Estimated by a model fitted to DFT

Task: estimate the surrogate r²SCAN+rVV10 result for a TaGe2 (10-10)/AlF3 (10-14) junction (remark: this method failed a lab check: work of separation).
Answer: work of separation 1.1 J/m²

Q: What does surrogate r²SCAN+rVV10 give for Ni(001) on Pd2Si(11−21) (Fe2P structure) (remark: this method has passed no lab check, and failed one on pairs that react)?
A: The work of separation is 4.03 J/m².

Task: estimate the surrogate r²SCAN+rVV10 result for a NbSe2 (0001)/SrSb2O6 (11-20) junction (remark: this method failed a lab check: work of separation).
Answer: work of separation 0.33 J/m²

Q: What does surrogate r²SCAN+rVV10 give for a Tc (0001)/TiO2 (101) [I41/amd] junction (remark: this method failed a lab check: work of separation)?
A: The work of separation is 1.52 J/m².